Surrogate-model predictions

Task: estimate the surrogate r2SCAN+rVV10 result for the Li2Te (111) [Fm-3m]/Pr2O2Se (01-11) [P-3m1] interface.
Answer: ideal work of separation 0.56 J/m^2

Task: estimate the surrogate r2SCAN+rVV10 result for the YbPd (110) [Pm-3m]/Ag2SO4 (111) [Fddd] interface (remark: this method failed a lab check: work of separation).
Answer: ideal work of separation 2.47 J/m^2

Q: What does surrogate r2SCAN+rVV10 give for the V5Si3 (110) [I4/mcm]/MoP (10-10) [P-6m2] interface?
A: The ideal work of separation is 4.3 J/m^2.

Q: What does surrogate r2SCAN+rVV10 give for Pm-3n V3Sn(100) on R3m InSe(0001) (remark: this method failed a lab check: work of separation)?
A: The ideal work of separation is 1.48 J/m^2.

Q: What does surrogate r2SCAN+rVV10 give for P6222 NbSi2(0001) on P63/mmc WS2(0001) (remark: this method failed a lab check: work of separation)?
A: The ideal work of separation is 0.66 J/m^2.

Q: What does surrogate r2SCAN+rVV10 give for the Hf (10-11) [P6_3/mmc]/ZnGeAs2 (100) [I-42d] interface (remark: this method failed a lab check: work of separation)?
A: The ideal work of separation is 3.03 J/m^2.

Task: estimate the surrogate r2SCAN+rVV10 result for the Ta2GaC (0001) [P6_3/mmc]/PtTe2 (0001) [P-3m1] interface.
Answer: ideal work of separation 2.17 J/m^2

Task: estimate the surrogate r2SCAN+rVV10 result for Pm-3m YZn(100) on Pm-3m LaPb3(110).
Answer: ideal work of separation 2.19 J/m^2

Q: What does surrogate r2SCAN+rVV10 give for the YH2 (111) [Fm-3m]/NbAs2 (001) [C2/m] interface?
A: The ideal work of separation is 2.27 J/m^2.

Q: What does surrogate r2SCAN+rVV10 give for the Ni (100) [Fm-3m]/ZnSnSb2 (110) [I-42d] interface (remark: this method failed a lab check: work of separation)?
A: The ideal work of separation is 2.53 J/m^2.

Task: estimate the surrogate r2SCAN+rVV10 result for Pnma Ru2Si(010) on I-42m NiSi3P4(102) (remark: this method failed a lab check: work of separation).
Answer: ideal work of separation 2.99 J/m^2

Task: estimate the surrogate r2SCAN+rVV10 result for Fd-3m HfMo2(110) on Pnma Pd3B(010).
Answer: ideal work of separation 4.21 J/m^2

Q: What does surrogate r2SCAN+rVV10 give for the NdSb (100) [Fm-3m]/K2MgH4 (001) [I4/mmm] interface (remark: this method failed a lab check: work of separation)?
A: The ideal work of separation is 0.31 J/m^2.

Q: What does surrogate r2SCAN+rVV10 give for P63/mmc Ru(0001) on Fm-3m Li2Te(110) (remark: this method failed a lab check: work of separation)?
A: The ideal work of separation is 1.35 J/m^2.

Q: What does surrogate r2SCAN+rVV10 give for the YGe3 (010) [Cmcm]/Sn (100) [I4_1/amd] interface?
A: The ideal work of separation is 1.87 J/m^2.

Q: What does surrogate r2SCAN+rVV10 give for the HfMo2 (111) [Fd-3m]/PdTe2 (0001) [P-3m1] interface?
A: The ideal work of separation is 2.89 J/m^2.